Surrogate-model predictions

beta-gallia in C2/m, no. 12, substitutional carbon impurity at the oxygen site neighboring a substitutional strontium impurity at the gallium site by surrogate HSE06 => association energy (positive means attraction) for neutral defects 2 eV
β-trisilicon tetranitride in P63/m, no. 176, substitutional lithium impurity at the silicon site neighboring a silicon self-interstitial by surrogate HSE06 => association energy (positive means attraction) for Li_Si[3−] + Si_i[2+] ⇌ (Li_Si-Si_i)[1−] 4.91 eV
InGaZnO4 (indium gallium zinc oxide) in P2/m, no. 10, substitutional tin impurity at the indium site neighboring the hydrogen interstitial, compositionally ordered alloy by estimated HSE06 => association energy (positive means attraction) for neutral defects -0.39 eV
rutile stannic oxide in P42/mnm, no. 136, substitutional silicon impurity at the tin site neighboring the lithium interstitial by ML-HSE06 => association energy (positive means attraction) for neutral defects 0.35 eV
α-aluminium oxide in R-3c, no. 167, substitutional phosphorus impurity at the oxygen site neighboring the sodium interstitial by ML-estimated HSE06 => association energy (positive means attraction) for P_O[2+] + Na_i[1+] ⇌ (P_O-Na_i)[3+] -0.3 eV
ferroelectric orthorhombic hafnium dioxide, substitutional lanthanum impurity at the hafnium site neighboring a substitutional sulfur impurity at the oxygen site by ML-HSE06 => association energy (positive means attraction) for La_Hf[1−] + S_O[0] ⇌ (La_Hf-S_O)[1−] 0.25 eV
wurtzite beryllia, substitutional indium impurity at the beryllium site neighboring a substitutional strontium impurity at the beryllium site by estimated HSE06 => association energy (positive means attraction) for In_Be[1+] + Sr_Be[0] ⇌ (In_Be-Sr_Be)[1+] 0.08 eV
zircon-type hafnium orthosilicate, substitutional carbon impurity at the oxygen site neighboring a substitutional tin impurity at the hafnium site by ML-HSE06 => association energy (positive means attraction) for C_O[0] + Sn_Hf[0] ⇌ (C_O-Sn_Hf)[0] 0.8 eV